A fitted model's guesses for possibly hypothetical materials (not calculations)

Calculations on a vacancy on the Rh sublattice in RhLiCs$_{2}$H$_{6}$ (P$\bar{3}$m1) (at the allowed chemical potentials that minimize its formation energy) with ML-r²SCAN with HSE06 band edges (remark: further charges may be stable) yield a formation energy for E$_{F}$ in the middle of the band gap of 2.2 eV.
Calculations on InAlP (In fraction 0.9375)/indium arsenide (substrate: InP(001)) with ML-HSE06+SOC (remark: this method failed a lab check) yield a conduction band offset of InAs with respect to In$_{0.9375}$Al$_{0.0625}$P of -0.6 eV.